Approximate values from a learned model (not simulated directly)

Mn2TiSe6 (space group C2/m) by ML-r²SCAN+rVV10 => shear modulus 18.7 GPa
ScGa7N8 (space group Cm) by ML-r²SCAN+rVV10 => shear modulus 94 GPa
Ti3InTe6 (space group P63/mmc) by ML-r²SCAN+rVV10 => shear modulus 16.5 GPa
TiRh3Zn2 (space group Cmmm) by ML-DFT-r2SCAN => shear modulus 86 GPa
Sn6Sb4Se9O6 (space group P-3m1) by ML-r²SCAN+rVV10 => shear modulus 19.4 GPa
SrCu3Si (space group P4/nmm) by ML-DFT-r2SCAN => shear modulus 32.9 GPa
KBi3Ge2As6O24 (space group P-3) by ML-DFT-r2SCAN => shear modulus 48.3 GPa
Ca3ZnRhO6 (space group R-3m) by ML-DFT-r2SCAN => shear modulus 57 GPa
K6BaBr8 (space group Fm-3m) by ML-r²SCAN+rVV10 => shear modulus 7.8 GPa
Tl3TcF7 (space group Cm) by ML-r²SCAN+rVV10 => shear modulus 10.4 GPa
Hf3NiCoPdAl3 (space group P-6) by ML-DFT-r2SCAN => shear modulus 76 GPa
Cu4MnSe4 (space group I-42m) by ML-r²SCAN+rVV10 => shear modulus 23.1 GPa